| formula | functional | remark | density ρ [g/cm3] |
|---|---|---|---|
| amorphous Sb10As12Se78 | ML-r2SCAN+rVV10 | a learned potential made the glass | 4.54 |
| non-crystalline Zr$_{0.84}$Si$_{0.16}$O$_{2}$ | ML-r2SCAN+rVV10 | a learned potential made the glass | 5.02 |